Estimates, from a fitted model

For each compound: ML-estimated band gap [electron volts]; ML-estimated static relative permittivity; ML-estimated bulk modulus K [GPa]
Sr4Si3S9Cl2 | 3.7 9.0 39
CeTl2Ge2S7 | 2.1 14.7 29
InP0.5Sb0.5 | 0.58 15.2 58
Mn2BOsO6 | 1.1 18.4 150
Sb4S5Br2 | 1.9 58 23
Ba1.35Sr0.65ZnWO6 | 3.6 24.5 130
Br1.94B0.06 | 2.1 4.79 7.4
RbTbTe2 | 2.2 11.2 29
Zn0.05Cd0.95Ag2SnS4 | 1.8 9.0 52
Al0.544In0.096C0.13Ga0.23N | 4.1 10.0 160
Pr2Br5 | 1.4 9.9 26
Ba2BeLa3LiO8 | 5.0 27.2 100
HBa2Fe2N3 | 0.8 20.2 67
SrDy2S3.95Se0.05 | 2.8 14.0 69
K2Hg3Sn0.2Ge1.8S8 [C2] | 2.6 12.7 24
AgI0.75Cl0.25 | 2.6 7.8 27